rock salt-structured TiC (001)/Zn (0001) interface
functional: ML-r2SCAN+rVV10
remark: this method failed a lab check
separation work: 1.53 J/m^2

Sn(100) on SrF2(110) (fluorite structure)
functional: ML-r2SCAN+rVV10
remark: this method failed a lab check
separation work: 0.33 J/m^2

thortveitite-structured Y2Si2O7 (111)/CuPd (110) interface
functional: ML-r2SCAN+rVV10
remark: this method failed a lab check
separation work: 0.96 J/m^2

Ti-terminated aluminium diboride-structured TiB2 (0001)/Ag (111) interface
functional: ML-r2SCAN+rVV10
remark: this method failed a lab check
separation work: 3.38 J/m^2

Al-terminated aluminium diboride-structured AlB2 (0001)/Ta (110) interface
functional: ML-r2SCAN+rVV10
remark: this method failed a lab check
separation work: 4.59 J/m^2

litharge-structured SnO (001)/La (111) interface
functional: ML-r2SCAN+rVV10
remark: this method failed a lab check
separation work: 1.05 J/m^2

andalusite-structured Al2SiO5 (101)/Mo (110) interface
functional: ML-r2SCAN+rVV10
remark: this method failed a lab check
separation work: 1.29 J/m^2

rock salt-structured CaO (110)/Al3Sc (111) interface
functional: ML-r2SCAN+rVV10
remark: this method failed a lab check
separation work: 1.63 J/m^2

V-terminated 211 MAX-structured V2AlC (0001)/Au (001) interface
functional: ML-r2SCAN+rVV10
remark: this method failed a lab check
separation work: 4.33 J/m^2

Fe(110) on MoC(10−11) (tungsten carbide structure)
functional: ML-r2SCAN+rVV10
remark: this method failed a lab check
separation work: 4.17 J/m^2

Pb(111) on SiO2(100) (rutile structure)
functional: ML-r2SCAN+rVV10
remark: this method failed a lab check
separation work: 0.26 J/m^2

orthorhombic perovskite-structured LaGaO3 (010)/Ga (010) interface
functional: ML-r2SCAN+rVV10
remark: this method failed a lab check
separation work: 1.96 J/m^2

Mg-terminated aluminium diboride-structured MgB2 (0001)/V (110) interface
functional: ML-r2SCAN+rVV10
remark: this method failed a lab check
separation work: 3.27 J/m^2

rock salt-structured ScN (001)/V (110) interface
functional: ML-r2SCAN+rVV10
remark: this method failed a lab check
separation work: 2.42 J/m^2

TiAl-terminated antiperovskite-structured Ti3AlN (111)/Cu (001) interface
functional: ML-r2SCAN+rVV10
remark: this method failed a lab check
separation work: 4.09 J/m^2

C40-structured VSi2 (0001)/Ti (0001) interface
functional: ML-r2SCAN+rVV10
remark: this method failed a lab check
separation work: 4.79 J/m^2

Al(001) on Nb2C(01−11) (anti-CdI2 structure)
functional: ML-r2SCAN+rVV10
remark: this method failed a lab check
separation work: 3.15 J/m^2

rutile-structured ZnF2 (110)/Ir (111) interface
functional: ML-r2SCAN+rVV10
remark: this method failed a lab check
separation work: 0.70 J/m^2

tugarinovite-structured MoO2 (010)/Pd (111) interface
functional: ML-r2SCAN+rVV10
remark: this method failed a lab check
separation work: 1.25 J/m^2

GeO2 (100) (rutile type)/Cr (110) interface
functional: ML-r2SCAN+rVV10
remark: this method failed a lab check
separation work: 2.85 J/m^2

Cu3Au(111) on HfO2(001) (baddeleyite structure)
functional: ML-r2SCAN+rVV10
remark: this method failed a lab check
separation work: 1.02 J/m^2

GeO2 (110) (rutile type)/Zr (0001) interface
functional: ML-r2SCAN+rVV10
remark: this method failed a lab check
separation work: 3.79 J/m^2

zircon-structured ZrSiO4 (101)/K (110) interface
functional: ML-r2SCAN+rVV10
remark: this method failed a lab check
separation work: 0.86 J/m^2

Mo-terminated CuAl2-structured Mo2B (001)/RuAl (110) interface
functional: ML-r2SCAN+rVV10
remark: this method failed a lab check
separation work: 5.08 J/m^2